Estimated by a model fitted to DFT

{"compound": "AlB2-type YSi2(11-20)/hexagonal ZrNi3(10-10) interface", "method": "ML-predicted r²SCAN+rVV10", "interfacial work of separation [J/m²]": 3.3}
{"compound": "interface between TiN(001) and Si-terminated W5Si3(110)", "method": "ML-predicted r²SCAN+rVV10", "remark": "this method has passed no lab check, and failed one on pairs that react", "interfacial work of separation [J/m²]": 1.4}
{"compound": "WC-type ZrTe(10-10)/pyrite-type PdAs2(100) interface", "method": "ML-predicted r²SCAN+rVV10", "interfacial work of separation [J/m²]": 0.7}
{"compound": "R-3m Pt3Te4(0001) on Pm-3m ScAl3(111)", "method": "ML-predicted r²SCAN+rVV10", "interfacial work of separation [J/m²]": 1.1}